Read every value below as a machine-learned estimate of what the stated method would give, not as a calculation or measurement. Some random noise has been added.

For Sn on Si(111) with the Ga-on-Si substitution at the interface (remark: an idealized interface), ML-r2SCAN gives the segregation energy (best interface site versus semiconductor bulk, negative values favour pile-up) as -0.82 eV.
ML-r2SCAN predicts the energy of segregation (dopant at the optimal interface site minus dopant in the semiconductor) for the Ta interstitial at the Si(001) face beneath a layer of amorphous SiO2 (remark: an idealized interface; a learned potential made the glass) to be 0.1 eV.
In this work, the minimum segregation energy (interface minus semiconductor interior, at the most favourable site) for an interstitial Cl atom sitting between the PtZn (relaxed from COD 1522602) film and the Si(001) surface (remark: an idealized interface) at the ML-r2SCAN level is about -3.1 eV.
For a system consisting of the Zr5Si3/Ge(110) interface with an extra Ag atom between lattice sites (remark: an idealized interface), the ML-r2SCAN segregation energy (minimum dopant energy over interface sites minus its energy within the semiconductor) is -2.4 eV.
